* zinc manganese oxide (Zn2Mn5O12) in P2/c, No. 13: ML-r²SCAN+U shifted to the HSE06 gap Abbe number 12
* barium magnesium zinc antimonide (Ba2Mg4ZnSb3) in P4/mmm, No. 123: ML-r²SCAN Young's modulus 61 GPa
* Bi2SiTe4 in R-3m, No. 166: ML-r²SCAN+rVV10 and r²SCAN hole polaron mass 0.20 m_e
* rubidium gallium molybdenum oxide (RbGaMo2O8) in P2/c, No. 13: ML-r²SCAN shifted to the HSE06 gap onset of direct absorption at 1 per μm 4.9 eV
* K3Ir(CSb)6 in Pbcn: ML-r²SCAN shifted to the HSE06 gap refractive index at 589 nm 3.4
* hexagonal Er(0001)/cubic HoTe(100) stack: ML-r²SCAN+rVV10 shortest distance across 3.0 Å
* nickel vanadium silicide (NiV2Si2) in I4/mmm, No. 139: ML-r²SCAN size of the spin polarisation at Fermi level 0 %
* La7Sc9Te7C7Se3 in P63mc, No. 186: ML-r²SCAN electron mass (along c) 1.7 m_e
* strontium ruthenium tantalum selenide (Sr4Ru3TaSe12) in R-3m, No. 166: ML-r²SCAN formation energy with spin-orbit coupling -1.1 eV/atom
* samarium zirconium oxide (Sm4Zr3O12) in P1, No. 1: ML-r²SCAN shifted to the HSE06 gap direct absorption at 589 nm 0 per μm
* Sr4Mg4Sn12PtAu7 in R-3m, No. 166: ML-r²SCAN elastic constant (C13) 46 GPa
* Li-Co-Ni compound LiCo8Ni23 in P4/mmm, No. 123: ML-r²SCAN states at Fermi level 1.0 per eV per atom